Estimated by a model fitted to DFT

* Pm-3m NdZn(110) on I-42m NiSi3P4(102): ML-predicted r²SCAN+rVV10 (remark: this method failed a lab check: work of separation) ideal work of separation (W$_{sep}$) 2.09 J m-2
* TiGe$_2$(010) [Fddd]/K$_3$Sb(0001) [P6$_3$/mmc] stack: ML-predicted r²SCAN+rVV10 (remark: this method failed a lab check: work of separation) ideal work of separation (W$_{sep}$) 0.56 J m-2
* I41/amd WB(001) on F-43m InSb(100): ML-predicted r²SCAN+rVV10 (remark: this method failed a lab check: work of separation) ideal work of separation (W$_{sep}$) 1.57 J m-2
* Bi(0001) on top of thortveitite-structured Sc$_2$Si$_2$O$_7$(110): ML-predicted r²SCAN+rVV10 (remark: this method failed a lab check: a work of adhesion's change between two substrates) separation work 0.27 J m-2